A fitted model's guesses for materials that may not exist (not simulated directly):

ML-r2SCAN+rVV10 with HSE06 band edges predicts that a Cmcm TiSi2 (010)/P-42_1m AgYTe2 (001) Schottky contact (remark: this method failed a lab check) has a Schottky barrier Φn of 0.4 eV.
ML-r2SCAN+rVV10 with HSE06 band edges gives P4/mmm TiAlN2(001) [rock salt (100)] on I-42d AgInTe2(001) (remark: this method failed a lab check) a Schottky barrier Φn of 0.6 eV.
ML-r2SCAN+rVV10 with HSE06 band edges predicts that a P4/mmm NbRu (101)/P6_3/mmc AgCoO2 (10-10) Schottky contact (remark: this method failed a lab check) has a Schottky barrier Φn of 1.2 eV.
ML-r2SCAN+rVV10 with HSE06 band edges gives a P-62m Pt2Ge (11-21)/R-3m B6O (01-12) Schottky contact (remark: this method failed a lab check) a Schottky barrier Φn of 1.5 eV.
ML-r2SCAN+rVV10 with HSE06 band edges predicts that Fm-3m Ir(110) on I4/mmm Ba2ZrO4(001) (remark: this method failed a lab check) has a Schottky barrier Φn of 1.4 eV.
ML-r2SCAN+rVV10 with HSE06 band edges gives a Pnma ZrPtGe (001)/P-3m1 SrZn2As2 (0001) Schottky contact (remark: this method failed a lab check) a Schottky barrier Φn of 0.6 eV.
ML-r2SCAN+rVV10 with HSE06 band edges gives a Fm-3m PtIn2 (111)/Fm-3m SrF2 (111) Schottky contact (remark: this method failed a lab check) a Schottky barrier Φn of 3.0 eV.
ML-r2SCAN+rVV10 with HSE06 band edges gives a Cmcm Y3Ge4 (001)/R3m BaTiO3 (11-20) Schottky contact (remark: this method failed a lab check) a Schottky barrier Φn of 0.2 eV.
ML-r2SCAN+rVV10 with HSE06 band edges predicts that a Pm-3m NdCd (110)/Fm-3m CaS (100) Schottky contact, lattice match 2 (remark: this method failed a lab check; 4f levels left out) has a Schottky barrier Φn of 0.4 eV.
ML-r2SCAN+rVV10 with HSE06 band edges gives P-6m2 NbN(10-10) on P-4m2 AlGaAs2(100) [zincblende (110)] (remark: this method failed a lab check) a Schottky barrier Φn of 0.9 eV.
ML-r2SCAN+rVV10 with HSE06 band edges predicts that a Pm-3m LaCd (111)/F-43m BAs (110) Schottky contact (remark: this method failed a lab check) has a Schottky barrier Φn of 1.4 eV.
ML-r2SCAN+rVV10 with HSE06 band edges predicts that a Fm-3m TiN (100)/Pmn2_1 Cu2CdSiSe4 (110) Schottky contact (remark: this method failed a lab check) has a Schottky barrier Φn of 0.1 eV.
ML-r2SCAN+rVV10 with HSE06 band edges predicts that a P4/mmm MnIr (101)/Fm-3m Li2O (111) Schottky contact (remark: this method failed a lab check) has a Schottky barrier Φn of 4.4 eV.
ML-r2SCAN+rVV10 with HSE06 band edges gives a P-3m1 PdTe2 (0001)/Pmc2_1 InGaN2 (010) [wurtzite (10-10)] Schottky contact (remark: this method failed a lab check) a Schottky barrier Φn of 0.2 eV.
ML-r2SCAN+rVV10 with HSE06 band edges predicts that a P-3m1 Ni2In3 (0001)/I4_1/amd NbBO4 (110) Schottky contact (remark: this method failed a lab check) has a Schottky barrier Φn of 0.5 eV.
ML-r2SCAN+rVV10 with HSE06 band edges gives a Fd-3m YPt2 (110)/F-43m BeS (110) Schottky contact (remark: this method failed a lab check) a Schottky barrier Φn of 1.6 eV.